Zr₁₈Al₂As₄PdRh₂ in P6̄2m by ML-PBEsol => modulus of elasticity in shear 62 GPa
PdTe₃ in P6₃mc by ML-r2SCAN+rVV10 => modulus of elasticity in shear 19 GPa